formula, method, remark, ΦBn [eV]
Pt(110)/1L arsenene junction, ML-r2SCAN+rVV10 with HSE06 band edges, this method failed a lab check, 0.88
TaC(100)/1L h-BN junction, ML-r2SCAN+rVV10 with HSE06 band edges, this method failed a lab check, 2.00
monolayer MoS2 on Sb(01-12), ML-r2SCAN+rVV10 with HSE06 band edges, this method failed a lab check, 0.33
Pd(111)/1L GeS junction, ML-r2SCAN+rVV10 with HSE06 band edges, this method failed a lab check, 1.07
Ru(10-11)/1L antimonene junction, ML-r2SCAN+rVV10 with HSE06 band edges, this method failed a lab check, 0.95
monolayer MoS2 on ZrSiTe, ML-r2SCAN+rVV10 with HSE06 band edges, this method failed a lab check, 0.81
CoSi2(110)/1L phosphorene junction, ML-r2SCAN+rVV10 with HSE06 band edges, this method failed a lab check, 0.58
TaSe2/1L SnSe junction, ML-r2SCAN+rVV10 with HSE06 band edges, this method failed a lab check, 1.57
PtTe/1L MoTe2 junction, ML-r2SCAN+rVV10 with HSE06 band edges, this method failed a lab check, 0.96
monolayer GaTe on VTe2, ML-r2SCAN+rVV10 with HSE06 band edges, this method failed a lab check, 1.21
Ta2Se/1L PdS2 junction, ML-r2SCAN+rVV10 with HSE06 band edges, this method failed a lab check, 0.39
Ru(10-10)/1L PtTe2 junction, ML-r2SCAN+rVV10 with HSE06 band edges, this method failed a lab check, 1.10
TaN(100)/1L SnS2 junction, ML-r2SCAN+rVV10 with HSE06 band edges, this method failed a lab check, 0.34
monolayer PdSe2 on Sb(01-12), ML-r2SCAN+rVV10 with HSE06 band edges, this method failed a lab check, 0.74
CuZn(110)/1L BiOCl junction, ML-r2SCAN+rVV10 with HSE06 band edges, this method failed a lab check, -0.12
PtTe2/1L SnSe2 junction, ML-r2SCAN+rVV10 with HSE06 band edges, this method failed a lab check, 0.15
Sn(100)/1L BiOI junction, ML-r2SCAN+rVV10 with HSE06 band edges, this method failed a lab check, -0.34
monolayer TiS3 on NbC(100), ML-r2SCAN+rVV10 with HSE06 band edges, this method failed a lab check, 0.11
Ir(111)/1L MoSSe (S side down) junction, ML-r2SCAN+rVV10 with HSE06 band edges, this method failed a lab check, 0.71
Tl(0001)/1L HfS2 junction, ML-r2SCAN+rVV10 with HSE06 band edges, this method failed a lab check, 0.23
TiTe2/1L InSe junction, ML-r2SCAN+rVV10 with HSE06 band edges, this method failed a lab check, 0.92
Cu(100)/1L GeSe junction, ML-r2SCAN+rVV10 with HSE06 band edges, this method failed a lab check, 0.81
monolayer TiS3 on AuIn2(111), ML-r2SCAN+rVV10 with HSE06 band edges, this method failed a lab check, 0.17
Rh(100)/1L MoSSe (Se side down) junction, ML-r2SCAN+rVV10 with HSE06 band edges, this method failed a lab check, 1.04
1T-TaS2/1L SnO junction, ML-r2SCAN+rVV10 with HSE06 band edges, this method failed a lab check, 2.81
Ti(0001)/1L MoSSe (S side down) junction, ML-r2SCAN+rVV10 with HSE06 band edges, this method failed a lab check, 0.80
RuO2(110)/1L MoSi2N4 junction, ML-r2SCAN+rVV10 with HSE06 band edges, this method failed a lab check, 1.49
Ru(11-20)/1L GaTe junction, ML-r2SCAN+rVV10 with HSE06 band edges, this method failed a lab check, 0.88
Ni(100)/1L MoS2 junction, ML-r2SCAN+rVV10 with HSE06 band edges, this method failed a lab check, 0.82
WSi2(110)/1L BiOI junction, ML-r2SCAN+rVV10 with HSE06 band edges, this method failed a lab check, -0.58
monolayer GaTe on Ti(10-11), ML-r2SCAN+rVV10 with HSE06 band edges, this method failed a lab check, 0.97
Zn(10-10)/1L GaTe junction, ML-r2SCAN+rVV10 with HSE06 band edges, this method failed a lab check, 0.70